Estimates, from a fitted model

For each compound: ML-estimated lattice parameter a [nm]; ML-estimated thermal conductivity [W/(m K)]; ML-estimated formation energy [eV/atom]
BaV2Zn3Ag2O10 (R-3m): 0.5967 1.2 -1.97
CdAg2GeTe4 (I-4): 0.635 0.9 -0.19
hexagonal Tc₂Ca (P6₃/mmc): 0.677 21 0.07
tetragonal Co₂InHf₂ (P4₂/mnm): 0.675 14 -0.43
tetragonal Ba₂Tl₁.₉Cu₁.₁O₆ (I4/mmm): 0.4049 2.0 -1.65
HfTi2O6 (P-3m1): 0.4460 3.3 -3.44
tetragonal NiDyPSe (P4/nmm): 0.3968 8 -1.30
KLi2Nb (P63/mmc): 0.5242 20 0.19
trigonal TbI₂Ge₂ (P3̄m1): 0.4382 3.0 -0.93
rhombohedral Tb₀.₀₄Te₃Se₃Bi₃.₉₆I₀.₀₁₁ (R3̄m): 0.4194 0.9 -0.25
hexagonal Ga₂Zn₃Sc (P6/mmm): 0.5092 34 -0.39
trigonal Ga₃HoCl₁₂ (P3₁12): 0.956 0.9 -1.68
Tb5Ga3 (P4/ncc): 0.818 2.2 -0.61
rhombohedral FeRbTe₂ (R3̄m): 0.5938 1.9 -0.59
tetragonal Co₀.₇Fe₁.₃TeO₆ (P4₂/mnm): 0.4667 9 -1.40
Cr4In0.9Ga0.1CuSe8 (F-43m): 1.045 2.1 -0.68